At the ML model of a dielectric-dependent hybrid + SOC level, K0.5Ag0.5Ta0.5Nb0.5O3/CaZr0.75Ti0.25O3 on Ba0.5Sr0.5TiO3(001) (remark: this method failed a lab check) shows a hole barrier from the first layer into the second of 0.62 eV. According to ML-r²SCAN, Fe in Cu at 400 K has a free energy of segregation to grain boundaries of -0.16 eV. According to ML-r²SCAN+rVV10, Sn(100)/α-silicon nitride-structured Si3N4(10−10) (remark: this method failed a lab check) has a work of separation of 1.37 J/m². According to ML-r²SCAN+U, Ru2NiMn3O8 (space group Pccm) has a formation energy of -1.55 eV per atom. According to ML-r²SCAN, ScCoCu4Pt2 (space group P-1) has a shear modulus of 56 GPa. At the ML-HSE06 level, Pb2Ho2O5 (space group Pbca) (remark: 4f levels left out) shows a predicted band gap of 3.09 eV. At the ML-r²SCAN+rVV10 with HSE06 band edges level, the Fe(110)/PdS2 monolayer contact (remark: this method failed a lab check) shows an electron barrier of 0.92 eV. According to ML-r²SCAN, Cr2SnO6 (space group P4_2/mnm) has a predicted band gap of 0.00 eV. According to ML-r²SCAN+rVV10, CsAuThSe3 (space group Cmcm) has a mean electron effective mass of 1.05 electron masses. According to ML-r²SCAN with hybrid band edges, the amorphous Al0.6Ga0.4O1.5/4H-SiC heterojunction (remark: a learned potential made the glass; this method failed a lab check) has an electron barrier of -0.03 eV. At the ML-r²SCAN level, Co2NiGaIn2 (space group Cmmm) shows a bulk modulus of 120 GPa. At the ML-r²SCAN with HSE06 band edges level, a C-for-As substitution (C_As) in Ca3Ge2As4 (space group P2_1/c) (remark: further charges may be stable) shows a transition level above valence band (0/-1) of 0.01 eV. According to ML-r²SCAN+rVV10, CoAl(110) on Ta2O5(111) (B-type pentoxide structure) (remark: this method failed a lab check) has a work of separation of 1.20 J/m². According to an ML model of a dielectric-dependent hybrid + SOC, the LaGaO3/CaxPb1−xSnO3 (x = 0.5) interface, strained to PbZrO3 (001) (remark: this method failed a lab check) has a hole barrier from the first layer into the second of -0.48 eV. According to ML-r²SCAN, the CdSe(0001)/MoAl5 interface has an interface energy of 0.66 J/m². At the ML-HSE06 level, MgZn2S3(010) surface (space group Cc) (from the bulk band edges) shows an ionization potential of 6.90 eV. According to ML-r²SCAN with HSE06's shift, amorphous La48Hf44Pb8 oxide (remark: a learned potential made the glass; this method failed a lab check) has a predicted Tauc gap of 4.30 eV. At the ML-r²SCAN level, a neutral F vacancy in Cs2LuTl3HgF10 (space group Ibca) (F-rich) shows a formation energy of 3.87 eV. At the ML model of a dielectric-dependent hybrid + SOC level, the SrSnxGe1−xO3 (x = 0.5)/SrxCa1−xSnO3 (x = 0.5) interface, strained to SrTiO3 (001) (remark: this method failed a lab check) shows an electron barrier from the first layer into the second of 1.07 eV. At the ML-r²SCAN+rVV10 level, C8H6Br2O (space group P2_12_12_1) shows a hole mass of 6.6 m_e. At the ML-HSE06 with spin-orbit coupling level, Rb3GaSb2 (space group Ibam) shows a predicted band gap of 0.99 eV. At the ML-HSE06 level, interstitial Se in Ba3Sc6Te4Se8 (space group P21) (remark: further charges may be stable) shows a transition level above valence band (+1/0) of 0.01 eV. At the ML-GW (G0W0@r²SCAN) level, BaSr2Ti3Te6S3 (space group Pnma) shows a predicted band gap of 0.95 eV. At the ML-r²SCAN+rVV10 with HSE06 band edges level, R-3c InF3(01-12) covered by Fm-3m NaF(100) shows a valence offset (film less substrate) of 2.44 eV. According to ML-r²SCAN, largely disordered Hf3Ba on amorphous ZrO2 with 4.5 O/nm² between them (remark: a learned potential made the glass) has a unrelaxed work of separation of 3.89 J/m². According to ML-r²SCAN, KScHBP2O9(100) surface (space group P-1) (from the bulk band edges) has an ionization potential of 7.46 eV. According to ML-r²SCAN+rVV10, C22H17N (space group Pbca) (at 300 K) has an isotopically pure lattice thermal conductivity of 1.46 W/(m K). According to an ML model of the study of a defect (r²SCAN, against HSE06's band edges), the S interstitial (S_i) in tin carbide (space group F-43m) (remark: further charges may be stable) has a defect's formation energy in mid-gap, under the growth that favours it of 4.22 eV. At the ML-r²SCAN+D3 level, amorphous Ge26Ga7As27Te40 (remark: a learned potential made the glass) shows a formation energy of 0.02 eV/atom. According to ML-r²SCAN, one palladium and one indium atom with their lattice sites swapped in Pd6InWS8 (space group F-43m) (charge: 0) has an energy to exchange two nearby atoms of 1.43 eV. According to ML-r²SCAN, the CdSe(10-10)/LaH2 interface has an interface energy of -1.64 J/m². According to ML-r²SCAN, Zn5Re2N8 (space group I-4m2) has a mean lattice thermal conductivity with one isotope of each element at 300 K by the Boltzmann equation in r2SCAN of 19.7 W/(m K).